A fitted model's guesses for real and hypothetical materials (not simulated directly).

Within ML-r²SCAN, BAs(001) contacted by AuZn is found to have an interfacial energy σ of 0.6 J/m².